Machine-learning estimates, not calculations

When one Ba atom in place of a host Ga atom with interstitial Ga as its nearest neighbour in beta-Ga2O3 [C2/m] is calculated with ML-estimated HSE06, the binding energy (positive if they attract) (Ba_Ga(-1) + Ga_i(+1) → Ba_Ga–Ga_i(0)) is 0.81 eV. When a complex of a tantalum atom occupying a scandium site and a hydrogen interstitial in bixbyite Sc2O3 is calculated with estimated HSE06, the defect-pair binding energy for Ta_Sc(+1) + H_i(-1) → Ta_Sc–H_i(0) is 0.75 eV. When a nearest-neighbor pair of Sb in place of one B atom and a Cu atom occupying a B site in cubic BN is calculated with ML-estimated HSE06, the fixed-charge binding energy (q = 0) is 2.82 eV. When a single Sn atom replacing Sr next to one Ga atom in place of a host Ti atom in tetragonal SrTiO3 [I4/mcm] is calculated with ML-HSE06, the binding energy (positive if they attract) (Ga_Ti(-1) + Sn_Sr(+2) → Ga_Ti–Sn_Sr(+1)) is 0.16 eV. When a nearest-neighbor pair of substitutional Be on the Ga sublattice and As substituting for In in crystalline InGaZnO4, with Ga and Zn ordered in rows is calculated with surrogate HSE06, the binding energy (positive if they attract) (As_In(+2) + Be_Ga(0) → As_In–Be_Ga(+2)) is 0.19 eV. We ran surrogate HSE06 on a nearest-neighbor pair of interstitial Cr and a Sn atom occupying an Al site in wurtzite AlN and found that its binding energy (positive if they attract) (Sn_Al(+1) + Cr_i(+2) → Sn_Al–Cr_i(+3)) is -1.18 eV. When the In_Si-Ta_Si pair in diamond cubic Si is calculated with ML-estimated HSE06, the binding energy (Fermi level at mid-gap) is 0.77 eV. When S at a site normally held by O and Sc on the Al sublattice side by side in α-Al2O3 [R-3c] is calculated with estimated HSE06, the binding energy of the pair in charge state +4 is 0.9 eV. We ran ML-HSE06 on the 1NN complex of substitutional Te on the N site with a single In atom replacing Si in Si2N2O [Cmc21] and found that its fixed-charge binding energy (q = +3) is 1.97 eV. We ran ML-estimated HSE06 on a complex of Ga at a site normally held by Ge and one C atom in place of a host O atom at nearest-neighbour separation in α-quartz GeO2 [P3121] and found that its binding energy (positive if they attract) (C_O(+3) + Ga_Ge(0) → C_O–Ga_Ge(+3)) is 4.04 eV. When a single Hf atom replacing In and a single Mn interstitial side by side in bixbyite In2O3 is calculated with surrogate HSE06, the Fermi-level-dependent binding energy at the conduction band's bottom is 0.04 eV. We ran ML-predicted HSE06 on the nearest-neighbour configuration of Fe at an interstitial site and Ge substituting for Si in 3C-SiC and found that its charge-conserving binding energy for Ge_Si(0) + Fe_i(+1) → Ge_Si–Fe_i(+1) is -0.04 eV. When beryllium substituting for silicon next to magnesium on the silicon site in β-Si3N4 is calculated with estimated HSE06, the binding energy of the neutral pair is 1.29 eV. When a single Fe atom replacing Si directly beside Zr on the Si sublattice in hafnon, HfSiO4 is calculated with ML-estimated HSE06, the energy released by the reaction Fe_Si(-2) + Zr_Si(0) → Fe_Si–Zr_Si(-2) is 0.23 eV. When interstitial Cu next to interstitial N in HfO2 [Pca21] is calculated with ML-estimated HSE06, the energy gain upon Cu_i(+1) + N_i(-1) → Cu_i–N_i(0) is 0.65 eV. We ran ML-HSE06 on substitutional N on the S sublattice next to Ni on the Mo site in 2H-MoS2 and found that its reaction energy gain for N_S(-1) + Ni_Mo(0) → N_S–Ni_Mo(-1) is 0.25 eV.